We used a machine-learned model to estimate what the named method would give for every value below; these are not calculations or measurements. Some random noise has been added.

For the gold-vacancy pair (AuZn–VZn) in zinc telluride, the pair binding energy (neutral defects, positive if bound) expected from ML-hybrid DFT (HSE06) is -0.13 eV.
In the case of the Va_Be–Au_Be complex in bromellite (beryllia), the pair binding energy for neutral pair from neutral constituents (> 0 is attractive) from ML-hybrid DFT (HSE06) is 3.08 eV.
Turning to V_Cu-Ti_i in cuprite Cu2O, the ML-hybrid DFT (HSE06) binding energy (positive if they attract) (between neutral defects) amounts to about 2.4 eV.
[ML-hybrid DFT (HSE06)] The pair binding energy (neutral pair from neutral constituents, positive means attraction) for interstitial Cu next to interstitial Hf in 2H-WS2 (P63/mmc) is 0.2 eV.
With exchange and correlation described by ML-hybrid DFT (HSE06), the binding energy (positive if they attract) (between neutral defects) for the Be-As pair (Be_Sn–As_O) in rutile SnO₂ is 5.1 eV.
Density functional theory with ML-hybrid DFT (HSE06) puts the complex binding energy for neutral defects (energy released on pairing) for Mg on Zr's site next to interstitial H in ZrSiO4 (I41/amd) at about 5.42 eV.
With exchange and correlation described by ML-hybrid DFT (HSE06), the association energy (isolated defects minus complex) for neutral pair from neutral constituents for a pair made of Y incorporated on the Sn sublattice and Bi incorporated on the O sublattice in tetragonal SnO is -0.4 eV.
The ML-hybrid DFT (HSE06) data give the E_bind (neutral defects, positive if bound) for Nb on Si's site next to interstitial Cu in Si2N2O (Cmc21) as 0.6 eV.
The ML-hybrid DFT (HSE06) prediction for the defect-defect binding energy of the nearest-neighbour configuration of Te substituting for S and an added Cu atom on top of the layer in monolayer WS2 (remark: all defects neutral) is about 0.18 eV.
The predicted binding energy Eb for neutral defects (positive = bound) for S_i-Br_O in rhombohedral perovskite lanthanum aluminium oxide, using ML-hybrid DFT (HSE06), is about 3.0 eV.
In the ML-hybrid DFT (HSE06) description of Mo on Ge's site next to interstitial Cl in rutile GeO2 (P42/mnm), the complex binding energy (> 0 is attractive) for neutral defects is about 1.45 eV.
With exchange and correlation described by ML-hybrid DFT (HSE06), the pairing energy for neutral pair from neutral constituents (positive = bound) for V_Zr-Cd_Si in zircon (ZrSiO4) is about 2.7 eV.
The predicted pair binding energy for neutral pair from neutral constituents (positive = bound) for the strontium–gold complex (Sr_B–Au_i) in h-boron nitride, using ML-hybrid DFT (HSE06), is 3.1 eV.
Result for Sb on Zn's site next to interstitial Ta in zinc-blende ZnSe (F-43m), ML-hybrid DFT (HSE06) level, pairing energy (neutral defects, energy released on pairing): 1.9 eV.
Our ML-hybrid DFT (HSE06) estimate of the binding energy (positive if they attract) (between neutral defects) for a Zn$_\text{i}$-Mg$_\text{Zn}$ pair in zinc-blende ZnSe is about 0.8 eV.
For the pair binding energy (neutral pair from neutral constituents, energy released on pairing) for the Ba-F pair (Ba_{C}–F_{i}) in carbon (No. 227), the ML-hybrid DFT (HSE06) value is 2.4 eV.
ML-hybrid DFT (HSE06) binding energy (positive if they attract) (between neutral defects) for the complex formed by interstitial carbon and a vacant oxygen site in C-type O3Y2: 5.08 eV.
